| formula | space group | functional | Debye temperature of the mean phonon frequency [K] |
|---|---|---|---|
| rhombohedral Ga2MnAs2O7 | #155 | ML-DFT (r2SCAN) | 681 |
| rhombohedral Ca2P2S6 | #148 | ML-r2SCAN+rVV10 | 498 |
| cubic aluminum indium oxide (Al3In5O12) | #230 | ML-DFT (r2SCAN) | 734 |
| orthorhombic zinc beryllium sulfide (ZnBeS2) | #33 | ML-DFT (r2SCAN) | 583 |